Estimates, from a fitted model

Table. ML-estimated volume per atom [Å³].
Au2 Hg1 Se8 Sr4 | 27
Hf₀.₂₄Ti₀.₇₆Se₂ | 22
Ba2 H8 Hf1 O8 | 10.8
monoclinic Ba1 O7 Si2 Sr2 [C2/c, No. 15] | 14.8
Ag1 F1 H2 O3 S1 Sr1 | 12.8
Br1 I3 Pb3 Se1 | 35
B1 O6 Si1 Sr1 Yb1 | 11.5
Cr2 O17 P2 W2 | 14.4
Ca6 Cl1 Cu1 H8 N2 | 13.6
orthorhombic As1 Cl1 O8 Pr4 [Pmn2₁, No. 31] | 16.0
Br1 H4 Mo1 N1 O6 | 12.3
O4 Si8 Sm7 V1 | 18.4
Cu₁.₆Zn₁.₂₅Si₀.₉₈Se₃.₈₅Fe₀.₁₅ | 21
H14 O8 Si6 Sr1 | 12.6
Ba1 Ni1 O7 V2 | 13.5
Eu2 H2 O17 S2 W3 | 12.7
NaH8Pt5SBrO3 | 12.5
rhombohedral As2 Ba1 Zr1 [R-3m, No. 166] | 27
tetragonal Ni1 Rh3 [I4/mmm, No. 139] | 13.2
Mn3 Na2 O8 Zn1 | 11.2
Sr₄.₀₀₃₅Ba₄.₀₀₃₅Ge₂.₀₄₃Bi₇.₉₄₉Se₂₄ | 29
Br4 Co1 N1 Na3 O3 | 22
orthorhombic As2 H10 N2 O1 S4 [Pbam, No. 55] | 13.2
CsPH₁₀C₄Se₂F₆ | 12.9